BiCu7O12 [Im-3] by ML-DFT-HSE06 → electronic permittivity 16.2
Sr2NiSbO6 [I4/m], (310) surface, from the bulk band edges by ML-r²SCAN+U → ionization energy 6.22 eV
Rb2Pd3Se4 [Fddd], F on the Se site by ML-DFT-HSE06 (remark: further charges may be stable) → transition level above valence band (+1/0) 0.77 eV
zinc carbonate [R-3c], Eu on the Zn site by ML-r²SCAN with HSE06 band edges (remark: further charges may be stable) → transition level above valence band (+1/0) 3.07 eV
aluminum arsenide [P63mc], antisite Al on the As sublattice, growth conditions giving the lowest defect formation energy by ML-r²SCAN+rVV10 with HSE06 band edges (remark: further charges may be stable) → formation energy with Fermi level in mid gap 3.00 eV
ScCu3 [Cmmm] by ML-DFT-r2SCAN → plasma frequency 5.23 eV
CaAcFeTeO6 [Pc] by ML-r²SCAN+U (remark: without LO-TO splitting) → highest zone-center phonon frequency 669 cm-1
ThO2 (111) grown on HfSe2 (0001) by ML-r²SCAN+rVV10 (remark: this method failed a lab check) → work of separation 0.39 J/m²
CuAu (101) grown on RuSb2 (101) by ML-r²SCAN+rVV10 (remark: this method failed a lab check) → work of separation 2.18 J/m²
Li6Fe2NiSn3(111) surface [F-43m] by ML-DFT-r2SCAN → adsorption energy of H by r2SCAN -0.64 eV
In2GeTe4 [P-3], Al on Ge's site, in the growth that favours it most by ML-r²SCAN with HSE06 band edges (remark: further charges may be stable) → formation energy with Fermi level in mid gap 0.39 eV
B19H15BrO2V [P-1] by ML-r²SCAN+rVV10 → formation energy -0.27 eV/atom